Wherever a method is named below, the value is a machine-learned estimate of what it would give, not a calculation or measurement. Some random noise has been added.

The ML-estimated HSE06 prediction for the pair binding strength (energy by which the neutral pair lies below its separate neutral constituents) of a complex of the Ni-on-Mo substitution and Sr on the Mo sublattice at nearest-neighbour separation in monolayer MoSe2 is 1.2 eV.
The ML-estimated r2SCAN best-site segregation energy (interface minus semiconductor interior) for a substitutional N atom at the buried interface of EuSi2-covered SiGe(001) (remark: an idealized interface) is -1.21 eV.
As for a complex of one Sr atom in place of a host Si atom and the O_Si substitutional defect at nearest-neighbour separation in silicon, the binding energy (cost of moving the two defects far apart, all species neutral) with ML-estimated HSE06 comes out at about 3.4 eV.
Question: For a substitutional Se atom sitting between the LaGe (relaxed from COD 7222537) film and the Ge(001) surface (remark: an idealized interface), what is the segregation energy (energy change on moving the dopant from inside the semiconductor to its most stable interface site) in ML-estimated r2SCAN? Answer: about -3.17 eV.
Property: relaxed work of adhesion; system: the TiN(001)-on-PtSi(011) (MnP structure) interface carrying 6.0 atoms of H per square nanometre (remark: this method has passed no lab check, and failed one on pairs that react); ML-estimated r2SCAN+rVV10 value: 0.42 J/m².
Based on ML-estimated r2SCAN+rVV10, the work of adhesion (energy per area to part the interface into relaxed surfaces, leaving the impurity where the energy is lower) for Pb(111) deposited over 0.57 ML of O on B-ended aluminium diboride-type VB2(0001) (remark: this method has passed no lab check, and failed one on pairs that react) is estimated at 1.41 J/m².
The ML-estimated HSE06 data give the sequential binding energy (energy with which the preformed neutral cluster holds one further neutral interstitial) for the defect in Ge (Fd-3m) made by adding one Cr atom in an interstitial position to a cluster of two Bi substituted next to a vacancy as about 1.84 eV.
